ML-r2SCAN+rVV10 predicts that bilayer Sb2TeSe2 (remark: this method failed a lab check) has a work of separation of 0.311 J/m².
ML-r2SCAN+rVV10 with HSE06 band edges predicts that Ga(010) on AlF3(10−10) (rhombohedral trifluoride structure) has an electron barrier of 2.77 eV.
ML-r2SCAN gives ZrNbAu2Ge4 [P4mm, tetragonal] a predicted band gap of 0.00 eV.
an ML model of an optimally tuned hybrid with spin-orbit coupling gives Li7Y2Zn14Ga7S31 [C2/m, monoclinic] a predicted band gap of 3.84 eV.
an ML model of a dielectric-dependent hybrid+SOC predicts that β-Al0.75In0.5Ga0.75O3/β-Al1.5In0.25Ga0.25O3 on β-AlGaO3(−201) (remark: this method failed a lab check) has a hole barrier from the first layer into the second of 0.53 eV.
ML-HSE06 predicts that Mg on the Ga site (Mg_Ga) in ordered Ga0.5Al0.5P [R3m, rhombohedral] (remark: further charges may be stable) has a transition level above valence band (0/-1) of 0.04 eV.
ML-HSE06+SOC gives an InAlP (75% In)/Al0.375Ga0.625As0.6875Sb0.3125 heterostructure, coherently strained to (110)-oriented Ge (remark: this method failed a lab check) a hole barrier from the first layer into the second of -0.80 eV.
ML-r2SCAN+rVV10 with HSE06 band edges gives the Co2MnSn(110)/Ta3N5(001) interface (remark: this method failed a lab check) an electron barrier of 0.38 eV.
ML-r2SCAN with HSE06 band edges gives Mg on Sr's site in SrMgV2O7 [P-1] (in the growth that favours it most) (remark: further charges may be stable) a formation energy with Fermi level in mid gap of 1.35 eV.
ML-r2SCAN+rVV10 predicts that a-Al15B85 (2.781 g/cm3) (remark: a learned potential made the glass) has a formation energy of 0.23 eV/atom.
an ML model of a learned potential gives a-Si0.62La0.3Mg0.08O1.469N0.2 a density of 3.85 g/cm³.
ML-r2SCAN gives the crystalline Pt3WC4/amorphous Al2O3 interface (remark: a learned potential made the glass) a unrelaxed work of separation of 1.32 J/m².
ML-r2SCAN+rVV10 with HSE06 band edges predicts that Cu(001) on BaO(001) (rock salt structure) has an electron barrier of 1.30 eV.
ML-HSE06 predicts that BiNbF8 [P2_1/m, monoclinic] has an electronic permittivity of 2.65.
ML-r2SCAN gives CrBGe [P3212] a formation energy of -0.01 eV/atom.
ML-r2SCAN, from the Fermi surface predicts that HfFe2P2 [P-3m1, trigonal] has a mean plasma frequency of 2.65 eV.
ML-r2SCAN+rVV10 predicts that Al4Ir2Se [R-3m, rhombohedral] has a plasma frequency of 4.26 eV.
ML-r2SCAN gives Sc2Ti2Si2C [C2/m, monoclinic] a plasma frequency of 2.54 eV.
ML-r2SCAN predicts that the La2SbTe3 (001) surface [P-4m2, tetragonal] has a work function of 5.01 eV.
ML-r2SCAN gives Ta59Co27Nb14 amorphous alloy (remark: a learned potential made the glass) a formation energy of 0.08 eV/atom.
ML-r2SCAN gives AgCu5Al4 [P4/mmm, tetragonal] a bulk modulus of 134 GPa.
ML-DD-RSH-CAM predicts that Ge on the Al site (Ge_Al) in MgAl2Se4 [C2/m, monoclinic] (remark: further charges may be stable) has a transition level above valence band (+1/0) of 1.37 eV.
ML-r2SCAN with hybrid band edges predicts that the amorphous Nb0.8Ba0.2O2.2–4H-SiC interface (remark: a learned potential made the glass; this method failed a lab check) has an electron barrier of -0.16 eV.
ML-r2SCAN gives MgCoMn3O8 [Cm, monoclinic] a shear modulus of 67 GPa.